Estimated by a model fitted to DFT

Crystal & Space group & Case & Method & Migration barrier [eV] \\
\hline
SiC & P63mc & Ta migration by the interstitial mechanism, 4H, charge +2 & ML-predicted HSE06 & 2.18 \\
Al2O3 & R-3c & Fe migration by the interstitial mechanism, corundum, charge +1 & surrogate r2SCAN & 2.57 \\